Approximate values: calculated results with some random noise added.

If approximate HSE06 with spin–orbit coupling is used for an AlSb/InAs heterostructure, pseudomorphic on GaSb(110), the resulting CBO (InAs relative to AlSb) is -1.3 eV.
For a NaTaO3/BaTiO3 heterostructure, pseudomorphic on SrTiO3(001) (remark: this method failed a lab check: barrier for electrons), the CBO (BaTiO3 relative to NaTaO3) expected from approximate dielectric-dependent hybrid with spin–orbit coupling is about -0.8 eV.
For a MgS1−xTex (x = 0.375)/Hg0.375Cd0.625S0.9375Se0.0625 heterostructure, pseudomorphic on InP(001), the CBO (Hg0.375Cd0.625S0.9375Se0.0625 relative to MgS0.625Te0.375) at the approximate HSE06 with spin–orbit coupling level of theory is -1.6 eV.
Note on an InxAl1−xP (x = 0.5625)/AlAs1−xPx (x = 0.25) heterostructure, pseudomorphic on GaAs(001): CBO (AlAs0.75P0.25 relative to In0.5625Al0.4375P) with approximate HSE06 with spin–orbit coupling is about -0.08 eV.
The approximate HSE06 with spin–orbit coupling value of the CBO (GaP0.5625Sb0.4375 relative to Ge) for a Ge/GaP1−xSbx (x = 0.4375) heterostructure, pseudomorphic on GaAs(110) (remark: this method failed a lab check: barrier for electrons) is 0.34 eV.
The entry for Al0.5625Ga0.4375Sb/Al0.75Ga0.25Sb on InAs(110) records the approximate HSE06 with spin–orbit coupling CBO (Al0.75Ga0.25Sb relative to Al0.5625Ga0.4375Sb) as 0.0 eV.
The approximate HSE06 with spin–orbit coupling data give the CBO (Hg0.4375Zn0.5625S0.125Se0.875 relative to Hg0.375Cd0.625S) for a HgxCd1−xS (x = 0.375)/Hg0.4375Zn0.5625S0.125Se0.875 heterostructure, pseudomorphic on InP(001) as 0.07 eV.
The entry for an AlAs1−xPx (x = 0.1875)/GaAs heterostructure, pseudomorphic on GaAs(110) records the approximate HSE06 with spin–orbit coupling CBO (GaAs relative to AlAs0.8125P0.1875) as about 0.27 eV.
The table lists the approximate HSE06 with spin–orbit coupling CBO (In0.5625Al0.4375As relative to InAs0.25P0.75) for an InAs1−xPx (x = 0.75)/InxAl1−xAs (x = 0.5625) heterostructure, pseudomorphic on InP(001) as about 0.33 eV.
For the CBO (β-Al1.25Ga0.75O3 relative to β-Ga2O3) for a β-Ga2O3/β-(AlxGa1−x)2O3 (x = 0.625) heterostructure, pseudomorphic on β-Al0.5Ga1.5O3(010), the approximate dielectric-dependent hybrid with spin–orbit coupling value is 1.56 eV.
